{"compound": "Cs8CuAgI10", "space_group": "R3m", "method": "ML-r2SCAN+rVV10", "cell volume per atom [A^3/atom]": 50}
{"compound": "Tl2In10Sn3Te19", "space_group": "C2", "method": "ML-r2SCAN+rVV10", "cell volume per atom [A^3/atom]": 36}
{"compound": "Ti2Cu4Zn3", "space_group": "P-3m1", "method": "ML-DFT (r2SCAN)", "cell volume per atom [A^3/atom]": 13}
{"compound": "Ti5Ru4Cu", "space_group": "P4/mmm", "method": "ML-DFT (r2SCAN)", "cell volume per atom [A^3/atom]": 14}
{"compound": "Cs2RbInBr5F", "space_group": "Cm", "method": "ML-r2SCAN+U", "cell volume per atom [A^3/atom]": 37}
{"compound": "Cr2Co5Rh2", "space_group": "R3m", "method": "ML-DFT (r2SCAN)", "cell volume per atom [A^3/atom]": 12}
{"compound": "K2CrO4", "space_group": "C2/m", "method": "ML-r2SCAN+U", "cell volume per atom [A^3/atom]": 17}
{"compound": "Ac3Ta3Ti2O16", "space_group": "R3", "method": "ML-DFT (r2SCAN)", "cell volume per atom [A^3/atom]": 13}
{"compound": "GdNi4B", "space_group": "P6/mmm", "method": "ML-DFT (r2SCAN)", "cell volume per atom [A^3/atom]": 12}
{"compound": "YbPt2AuB", "space_group": "P4mm", "method": "ML-DFT (PBEsol)", "cell volume per atom [A^3/atom]": 16}
{"compound": "Hf2Ta2Ru3Au", "space_group": "I422", "method": "ML-DFT (r2SCAN)", "cell volume per atom [A^3/atom]": 17}
{"compound": "Ba2SrGeO6", "space_group": "C2/m", "method": "ML-DFT (r2SCAN)", "cell volume per atom [A^3/atom]": 15}
{"compound": "Ba3SrSi6H10", "space_group": "P-62m", "method": "ML-DFT (r2SCAN)", "cell volume per atom [A^3/atom]": 17}
{"compound": "B6H6Ag2N2O", "space_group": "P-1", "method": "ML-r2SCAN+rVV10", "cell volume per atom [A^3/atom]": 9.8}
{"compound": "Sr3Ag3Mg", "space_group": "C2/m", "method": "ML-DFT (r2SCAN)", "cell volume per atom [A^3/atom]": 30}
{"compound": "TaOF3", "space_group": "Aem2", "method": "ML-r2SCAN+rVV10", "cell volume per atom [A^3/atom]": 13}